The numbers that follow are not calculations or measurements: all are machine-learned estimates of what the specified method would give. Some random noise has been added.

Note on a pair of adjacent defects in SiGe (F-43m) comprising a single C interstitial and the Zr-on-Si substitution: pair dissociation energy (energy needed to split the neutral pair into isolated neutral defects) with ML-HSE06 is 1.4 eV.
Modelling Sr occupying one Ge site and Pd on the Ge sublattice in adjacent positions in the SiGe (F-43m) lattice (remark: all defects neutral) with ML-HSE06, one finds that the pair binding energy is about 1.1 eV.
Turning to the 1NN complex of the Zr_Si substitutional defect with an interstitial Ta atom in SiGe, the ML-HSE06 neutral-pair binding energy (positive when the pair is more stable than its separate neutral parts) amounts to 1.38 eV.
The predicted work of separation for the Sn(100)/fluorite-type CeO2(111) interface with 10.5 atoms of Cl per square nanometre (remark: this method failed a lab check: a work of adhesion's change between two substrates), using ML-r2SCAN+rVV10, is about 0.5 J/m².
In the ML-HSE06 description of Bi on the Ti sublattice as a nearest neighbour of the Ta_Sr substitutional defect in SrTiO3, the pairing energy (isolated neutral defects minus neutral pair, positive if bound) is 1.9 eV.
According to ML-HSE06, the pair binding energy (neutral charge states, negative if unbound) for the 1NN complex of one Nb atom in an interstitial position with interstitial Co in germanium equals 1.49 eV.
The ML-HSE06 value of the neutral-pair binding energy for substitutional Se on the Ge site adjacent to a single Ti interstitial in Ge (Fd-3m) is 1.2 eV.
